# Neural-network predictions for possibly hypothetical materials (not simulated directly)

crystal  space group  functional  remark  result
Imma Zn2SnO4(100) [spinel (110)] on R-3m NaScO2(0001), fit 2  -  ML-r2SCAN+rVV10 with HSE06 band edges  -  valence band discontinuity ΔEv (positive if higher in Zn₂SnO₄) -0.32 eV
La1 P2 S6 Tl1  R-3, rhombohedral  ML-DFT (r2SCAN)  -  static dielectric constant ε0 13.2
P63/mmc Pt2B(0001) on F-43m GaAs(111)B  -  ML-r2SCAN+rVV10 with HSE06 band edges  this method failed a lab check  Schottky barrier height for electrons 0.87 eV
cesium magnesium tribromide (CsMgBr₃)  P6₃/mmc, hexagonal  ML-r2SCAN and r2SCAN+rVV10  -  high-frequency dielectric constant 3.01
H1 Li1 O21 Si10  P2/c, monoclinic  ML-hybrid DFT (HSE06)  -  estimated band gap 7.01 eV
GaN channel with an a-Ca₂Ta₂O₇ dielectric  -  ML-r2SCAN with hybrid band edges  a learned potential made the glass; this method failed a lab check  electron tunneling barrier 1.82 eV
cubic RbF (100)/cubic TaN (100) stack  -  ML-r2SCAN+rVV10  this method failed a lab check  work of separation (WoS) 0.64 J/m2
Zn₃H₅C₃SO₂  Cc, monoclinic  ML-r2SCAN+rVV10  -  shear modulus 13.7 GPa